Crystal; Space group; Method; Interband ε2 averaged over 800–2500 nm
intermetallic LaTaFe₂; Fm-3m, No. 225; ML-DFT (r2SCAN); 42.7
Zr₆TaTiInPd₃; P6₃/mmc, No. 194; ML-DFT (r2SCAN); 50.9
ScMn2Ru; Immm; ML-DFT (r2SCAN); 32.1
intermetallic LaNi₃In₂; P6/mmm, No. 191; ML-DFT (r2SCAN); 32.9